Provenance: each value below was estimated by a machine-learned model emulating the named method, and none was calculated or measured. Some random noise has been added.

Turning to Ag(001)/rutile-type MgF2(110) with 3.0 Cl atoms per square nanometre between film and substrate (remark: not checked against measurements), the ML-r2SCAN relaxed separation work (lower of the values for leaving the impurity on the film or on the substrate) amounts to about 0.17 J/m².
The ML-r2SCAN impurity-modified work of separation for the Au(001)-on-LiTaO3(10-10) (lithium niobate structure) interface carrying 2/3 ML of F (remark: not checked against measurements) is 1.16 J/m2.
For Tl(0001) deposited over 6.0e14 atoms/cm² of H on rock salt-type TiC(001) (remark: this method has passed no lab check, and failed one on pairs that react), the film-substrate work of separation (including relaxation, with the impurity remaining on the surface where it is more stable) expected from ML-r2SCAN+rVV10 is 0.7 J/m2.
The ML-HSE06 functional places the binding energy (neutral pair relative to its separate neutral parts, positive if bound) for the first-neighbour pair formed by one Y atom in place of a host Ce atom and the Co_Ce substitutional defect in fluorite CeO2 at 0.11 eV.
Based on ML-r2SCAN+rVV10, the work of separation (relaxed, with the impurity staying on whichever surface gives the lower energy) for the Sb(0001)-on-TiO2(110) (rutile structure) interface carrying a sheet density of 1.3e15 Zr atoms per cm² (remark: this method failed a lab check: a work of adhesion's change between two substrates) is estimated at 2.4 J/m².
Result for Zr at an interstitial site as a nearest neighbour of Ca occupying one Zr site in ZrSiO4 (I41/amd), ML-HSE06 level, complex binding energy (sum of the two neutral formation energies minus that of the neutral pair): 8.4 eV.
